Q: What does ML-r²SCAN with HSE06 band edges give for a substitutional Cl impurity at the O site in Mg₉ZnCd₂O₁₂ in R3, #146 (remark: further charges may be stable)?
A: The trap level E_t − E_v (1+/0) is 4.07 eV.

Q: What does ML-HSE06 hybrid DFT give for a substitutional Cl impurity at the Te site in Ba₂OTe in P4/nmm, #129 (remark: further charges may be stable)?
A: The trap level E_t − E_v (1+/0) is 2.60 eV.

Q: What does ML-r²SCAN with HSE06 band edges give for an O vacancy in Ag₆W₁₀O₃₃ in P1̄, #2 (remark: further charges may be stable)?
A: The trap level E_t − E_v (1+/0) is 2.18 eV.

Q: What does ML-r²SCAN+rVV10 with HSE06 band edges give for a substitutional Sn impurity at the As site in CdIn₄As₄S in R3m, #160 (remark: further charges may be stable)?
A: The trap level E_t − E_v (1+/0) is 0.03 eV.

Task: estimate the ML-r²SCAN+rVV10 with HSE06 band edges result for N on Se's site in LaNb4InSe20O in P21/m (remark: further charges may be stable).
Answer: trap level E_t − E_v (1+/0) 0.17 eV

Task: estimate the ML-HSE06 hybrid DFT result for a substitutional Sn impurity at the Ga site in Ga₄ZrO₈ in C2/m, #12 (remark: further charges may be stable).
Answer: trap level E_t − E_v (1+/0) 4.49 eV

Q: What does ML-r²SCAN with HSE06 band edges give for a Ga-on-N antisite in Ga₁₁Se₁₅N in P1, #1 (remark: further charges may be stable)?
A: The trap level E_t − E_v (1+/0) is 1.10 eV.

Q: What does ML-r²SCAN with HSE06 band edges give for a substitutional F impurity at the O site in HgCd₂O₃ in R3̄m, #166 (remark: further charges may be stable)?
A: The trap level E_t − E_v (1+/0) is 1.30 eV.

Q: What does ML-DD-RSH-CAM give for a substitutional Sm impurity at the Te site in TeSeO in P1̄, #2 (remark: further charges may be stable; 4f levels left out)?
A: The trap level E_t − E_v (1+/0) is 0.55 eV.

Task: estimate the ML-r²SCAN with HSE06 band edges result for interstitial P in TlAlP₂ in I4̄2d, #122 (remark: further charges may be stable).
Answer: trap level E_t − E_v (1+/0) 0.97 eV

Task: estimate the ML-HSE06 hybrid DFT result for a F vacancy in Na₂AgZrF₈ in Cmmm, #65 (remark: further charges may be stable).
Answer: trap level E_t − E_v (1+/0) 1.83 eV

Q: What does ML-HSE06 hybrid DFT give for a substitutional vanadium impurity at the Ti site in Ti₃GeO₈ in C222, #21 (remark: further charges may be stable)?
A: The trap level E_t − E_v (1+/0) is 1.95 eV.